Formula	Space group	Theory	Electronic polarisability [Å³ per formula unit]
La4Sn2PtO12	P-3m1	ML-r²SCAN	37
LiCrSnSe2S2	Imm2	ML-HSE06	24
PTa2F12	P-1	ML-r2SCAN+rVV10 and HSE06	16
Na2La2Ti3O10	I4/mmm	ML-r²SCAN	27